Approximate values: calculated results with some random noise added.

With exchange and correlation described by approximate r2SCAN+rVV10 with HSE06 band edges, the electron barrier from the lower sheet into the upper for BN on ZrSSe is 4.33 eV.
In the approximate DFT-HSE06 description of La on Zr's site next to W on Hf's site in HfZrO4 (Pc, an ordered alloy) (remark: some electrons of La_Zr–W_Hf(-5) may be the host's own; La_Zr–W_Hf(-5) may not be converged; La_Zr–W_Hf(-7) may not be converged; some electrons of La_Zr–W_Hf(-7) may be the host's own; the host may rearrange around La_Zr–W_Hf(-7)), the transition level above valence band (-5/-7) is 5.58 eV.
Density functional theory with approximate r2SCAN with HSE06 band edges puts the electron barrier for NiAl on diamond(110) (remark: this method failed its lab check) at about 4.08 eV.
Within approximate DFT-HSE06, the segregation energy (from the interior of GaAs) for Te in place of As or P at the interface of In0.5Ga0.5P on GaAs(001) (1.56×10¹⁴ per cm²) comes to 0.03 eV.
Modelling a defect pair of an O dopant on a C site and a Ge dopant on a Si site (O$_{\mathrm{C}}$–Ge$_{\mathrm{Si}}$) in 4H-carborundum with approximate DFT-HSE06, one finds that the binding energy (positive if they attract) (between neutral defects) is about 1.1 eV.
Applied to Zn in place of Al or Ga at the interface of AlN on GaN(0001) (2.85×10¹⁴ per cm²), approximate DFT-r2SCAN gives the energy relative to the main interface site (in place of Ga, in the third atomic layer of GaN) as 0.0 eV.
If you need the work of separation for cubic MgAl$_2$O$_4$(111) deposited on rhombohedral MgB$_9$N(0001), approximate r2SCAN+rVV10 gives about 3.28 J/m².
For Ge on Si's site next to a vacancy of Si in β-Si3N4 (P63/m) (remark: Ge_Si–v_Si(-4) may not be converged; Ge_Si–v_Si can rearrange into a lower defect), we find the approximate DFT-HSE06 transition level below conduction band (-2/-4) to be about 2.59 eV.
